According to ML-r2SCAN+rVV10 with HSE06 band edges, SiGe(110) [F-43m] deposited on YCuS2(100) [Pnma] has a valence offset (film less substrate) of 1.59 eV.

According to ML-r2SCAN+rVV10 with HSE06 band edges, CaZn2As2(0001) [P-3m1] deposited on BaMg2Bi2(0001) [P-3m1] has a valence offset (film less substrate) of -0.24 eV.

According to ML-r2SCAN+rVV10 with HSE06 band edges, P63/mmc InGaO3(10-12) on P-43m Cu3NbSe4(100) has a valence offset (film less substrate) of -2.60 eV.

According to ML-r2SCAN+rVV10 with HSE06 band edges, Ca3SnO(110) [Pm-3m] deposited on RhF3(01-12) [R-3c] has a valence offset (film less substrate) of 2.13 eV.